Machine-learning estimates, not calculations

ML-estimated r2SCAN+rVV10 run on niobium diantimonide (10-1) [C2/m]/NbIr(101) [P4/mmm] interface finished: interfacial work of separation = 2.57 J m⁻²
ML-estimated r2SCAN+rVV10 run on LaCu2(10-10) [P6/mmm]/gallium arsenide (110) [F-43m] interface (remark: this method failed a lab check: work of separation) finished: interfacial work of separation = 1.9 J m⁻²
ML-estimated r2SCAN+rVV10 run on titanium aluminum carbide 312 (0001) [P63/mmc]/molybdenum ditelluride (0001) [P63/mmc] interface (remark: this method failed a lab check: work of separation) finished: interfacial work of separation = 2.09 J m⁻²
ML-estimated r2SCAN+rVV10 run on LaMg3(100) [Fm-3m]/gallium phosphide (110) [F-43m] interface (remark: this method failed a lab check: work of separation) finished: interfacial work of separation = 1.75 J m⁻²
ML-estimated r2SCAN+rVV10 run on LiPd(0001) [P-6m2]/titanium dioxide (110) [P42/mnm] interface (remark: this method failed a lab check: work of separation) finished: interfacial work of separation = 2.62 J m⁻²
ML-estimated r2SCAN+rVV10 run on zinc fluoride (101) [P42/mnm]/AgYTe2(100) [P-421m] interface finished: interfacial work of separation = 0.85 J m⁻²
ML-estimated r2SCAN+rVV10 run on protactinium nitride (100) [Fm-3m]/Ti3B4(001) [Immm] interface finished: interfacial work of separation = 1.94 J m⁻²
ML-estimated r2SCAN+rVV10 run on BaPdS2(110) [Cmcm]/molybdenum disulfide (0001) [P63/mmc] interface finished: interfacial work of separation = 0.41 J m⁻²
ML-estimated r2SCAN+rVV10 run on gallium antimonide (110) [F-43m]/strontium chloride (110) [Fm-3m] interface finished: interfacial work of separation = 0.28 J m⁻²
ML-estimated r2SCAN+rVV10 run on tantalum(V) nitride (001) [Cmcm]/BaCu4S3(010) [Cmcm] interface finished: interfacial work of separation = 1.22 J m⁻²
ML-estimated r2SCAN+rVV10 run on bismuth trifluoride (010) [Pnma]/gallium nitride (10-10) [P63mc] interface finished: interfacial work of separation = 1.14 J m⁻²
ML-estimated r2SCAN+rVV10 run on bismuth oxysulfide (110) [Pnnm]/barium hexafluorostannate (11-20) [R-3] interface finished: interfacial work of separation = 0.33 J m⁻²
ML-estimated r2SCAN+rVV10 run on MgPd(110) [Pm-3m]/dimolybdenum carbide (111) [Pbcn] interface finished: interfacial work of separation = 2.91 J m⁻²
ML-estimated r2SCAN+rVV10 run on HoRh(110) [Pm-3m]/pentavanadium trisilicide (101) [I4/mcm] interface finished: interfacial work of separation = 3.43 J m⁻²
ML-estimated r2SCAN+rVV10 run on molybdenum dioxide (100) [P42/mnm]/thallium fluoride (100) [Pbcm] interface (remark: this method failed a lab check: work of separation) finished: interfacial work of separation = 0.43 J m⁻²
ML-estimated r2SCAN+rVV10 run on rubidium hexachloroplatinate (111) [Fm-3m]/Sb2TeSe2(0001) [R3m] interface finished: interfacial work of separation = 0.29 J m⁻²